# Estimates from a network trained on simulations for materials that may not exist (not calculations)

## C20H20CdI2O8 in P-1
ML-r2SCAN+rVV10 results
hole effective mass mh*: 7.1 m₀

## Sr3In2As4 in Pnnm
ML-r2SCAN+rVV10 results
hole effective mass mh*: 0.37 m₀

## Mg2SbMnO6 in P21/m
ML-r2SCAN+U results
hole effective mass mh*: 4.7 m₀

## C15H11NOS2 in P-1
ML-r2SCAN+rVV10 results
hole effective mass mh*: 6.9 m₀

## Rb3V2FeMo2O14 in P21/m
ML-r2SCAN+U results
hole effective mass mh*: 17.8 m₀

## RuSe2Br12 in C2/m
ML-r2SCAN+rVV10 results
hole effective mass mh*: 5.4 m₀

## CaCr10O15 in Cmce
ML-r2SCAN+U results
hole effective mass mh*: 13.3 m₀

## Li2Se2 in R3m
ML-r2SCAN meta-GGA results
hole effective mass mh*: 0.99 m₀